| crystal | space group | theory | result |
|---|---|---|---|
| Mg₂Al₁₇Co₁₅Os₃ | P1̄ | ML-r2SCAN meta-GGA | imaginary part of the dielectric constant due to interband transitions at 1 eV 33.7 |
| Ca₂BiPO₆ | Cmc2₁ | ML-r2SCAN shifted to the HSE06 gap | refractive index n (λ → ∞) 1.85 |